# Properties predicted by machine learning (not first-principles results)

We ran ML-r²SCAN+rVV10 on MgB-terminated MgB2(10−14) covered by Sr(001) (remark: this method failed a lab check) and found that its work of separation is 1.4 J/m².

When non-crystalline Sr–As–Sb–Te (17 at.% Sr, 48 at.% As, 15 at.% Sb and 20 at.% Te) is calculated with ML-r²SCAN+rVV10 (remark: a learned potential made the glass), the formation energy is -0.3 eV/atom.

When MgMn2TeS2 in P4/mmm is calculated with ML-r²SCANh, the formation energy is -1.1 eV per atom.

We ran ML-r²SCAN+rVV10 on non-crystalline BaSiTiOx (Ba:Si:Ti = 51:29:20) (remark: a learned potential made the glass) and found that its Young's modulus is 53 GPa.

When NaAgH2Cl4 in I222 is calculated with ML-r²SCAN+rVV10, the formation energy is -1.0 eV per atom.

We ran ML-r2SCAN on a (010)-oriented surface of GdPdZn2 in Cmcm and found that its work function is 3.0 eV.

When interstitial Li in Sc2S3 in P-1 is calculated with ML-HSE06 (remark: further charges may be stable), the transition level above valence band (+1/0) is 2.2 eV.

When NdPmF6 in P321 is calculated with ML-r2SCAN, the electronic permittivity is 2.6.

We ran ML-r2SCAN on Ag3Rh/HfSiO4 (remark: a learned potential made the glass; this method failed a lab check) and found that its effective work function is 4.3 eV.

When BaMgPd2 in R3m is calculated with ML-r2SCAN, the plasma frequency is 4.1 eV.

When Cs2Hg3S4 in P-43m is calculated with ML-r2SCAN, the predicted band gap is 1.4 eV.

When hydrogen at an interstitial site (H_i) in Pb2BiI in R-3m is calculated with an ML model of the study of a defect (r²SCAN+rVV10, against HSE06's band edges) (remark: further charges may be stable), the defect's formation energy in mid-gap, under the growth that favours it is 1.4 eV.

We ran ML-r²SCAN+rVV10 on Ta4Ga20Po3TeSe4 in Amm2 and found that its formation energy is -0.3 eV per atom.

We ran ML-r²SCAN+D3 on amorphous Sb43Ge18Se22S17 (remark: a learned potential made the glass) and found that its formation energy is -0.1 eV/atom.

When non-crystalline NbBiOx (Nb:Bi = 64:36) is calculated with ML-r²SCAN+rVV10 (remark: a learned potential made the glass), the formation energy is -2.4 eV/atom.

We ran an ML model of a dielectric-dependent hybrid with spin–orbit coupling on KTa0.75Nb0.25O3/KNbO3 on SrHfO3(001) (remark: this method failed a lab check) and found that its hole barrier from the first layer into the second is -0.1 eV.

When ThOs4As10P2 in C2/m is calculated with ML-r2SCAN, the shear modulus is 111 GPa.

When a (100)-oriented surface of Ti2Ga in I4/mcm is calculated with ML-r2SCAN, the surface energy is 2.1 J/m².

When Nb3Cr3S2Br12Cl2 in C2/m is calculated with ML-r²SCAN+rVV10, the hole mass is 8 m_e.

We ran an ML model of a dielectric-dependent hybrid with spin–orbit coupling on the junction between SrSn0.5Ge0.5O3 and KTaO3, pseudomorphic on SrHfO3(001) (remark: this method failed a lab check) and found that its electron barrier from the first layer into the second is 0.7 eV.

We ran ML-r²SCAN+D3 on amorphous Ge13S56Se31 (remark: a learned potential made the glass) and found that its predicted gap without tail states is 2.1 eV.

We ran ML-HSE06 on Mg(IO3)2 in Pa-3 and found that its electronic permittivity is 3.2.

When a (10-17)-oriented surface of Mg2FeTaO6 in R3 (from the bulk band edges) is calculated with ML-HSE06, the ionization potential is 8.0 eV.

We ran ML-r²SCAN+rVV10 on LaOBr(001) covered by Li(110) (remark: this method failed a lab check) and found that its work of separation is 0.3 J/m².